# Properties predicted by machine learning for possibly hypothetical materials

compound & method & remark & ΔE_v (first layer relative to the second layer) [eV] \\
\hline
junction between GaP and Al0.125Ga0.875As0.75Sb0.25 on a (001) In0.25Ga0.75As substrate & ML-HSE06 with spin–orbit coupling & this method failed a lab check & -0.36 \\
junction between In0.5625Al0.4375As0.6875Sb0.3125 and InP1−xSbx (x = 0.3125) on a (001) Zn0.625Cd0.375Se substrate & ML-HSE06 with spin–orbit coupling & this method failed a lab check & -0.06 \\
junction between GaAs1−xSbx (x = 0.8125) and GaAs1−xSbx (x = 0.5) on a (110) InAs0.1875P0.8125 substrate & ML-HSE06 with spin–orbit coupling & this method failed a lab check & 0.29 \\
junction between AlxGa1−xAs (x = 0.6875) and MgSe1−xTex (x = 0.125) on a (110) GaAs substrate & ML-HSE06 with spin–orbit coupling & this method failed a lab check & 1.01 \\
junction between Al0.5625Ga0.4375As0.6875Sb0.3125 and Zn0.5Cd0.5S0.125Se0.4375Te0.4375 on a (001) In0.81Al0.19As substrate & ML-HSE06 with spin–orbit coupling & this method failed a lab check & 0.60 \\
In0.3125Al0.6875P/GaP on GaAs(001) & ML-HSE06 with spin–orbit coupling & this method failed a lab check & -0.51 \\
junction between Zn0.3125Mg0.6875S0.9375Te0.0625 and Al0.9375Ga0.0625As0.3125P0.6875 on a (001) GaAs substrate & ML-HSE06 with spin–orbit coupling & this method failed a lab check & -0.99 \\
junction between Zn0.6875Cd0.3125S0.3125Se0.6875 and In0.0625Al0.875Ga0.0625P on a (001) GaAs substrate & ML-HSE06 with spin–orbit coupling & this method failed a lab check & -0.23 \\
junction between GaAs1−xSbx (x = 0.625) and InxAl1−xAs (x = 0.5) on a (001) GaAs substrate & ML-HSE06 with spin–orbit coupling & this method failed a lab check & 0.92 \\
junction between AlAs1−xSbx (x = 0.6875) and AlxGa1−xSb (x = 0.8125) on a (001) In0.375Al0.625As substrate & ML-HSE06 with spin–orbit coupling & this method failed a lab check & -0.36 \\
junction between InP1−xSbx (x = 0.0625) and InxAl1−xAs (x = 0.25) on a (001) InP substrate & ML-HSE06 with spin–orbit coupling & this method failed a lab check & 0.06 \\
junction between ZnxCd1−xSe (x = 0.5) and InxGa1−xAs (x = 0.625) on a (001) InP substrate & ML-HSE06 with spin–orbit coupling & this method failed a lab check & -0.85 \\